Approximate values from a learned model for materials that may not exist (not calculations).

[ML-r2SCAN+U] Cr3B7O13Br (I-42d), T/K = 300: median speed (heat carriers) = 4.08 km/s
[ML-r2SCAN+rVV10] MnPC4 (P-1), T/K = 300: median speed (heat carriers) = 4.85 km/s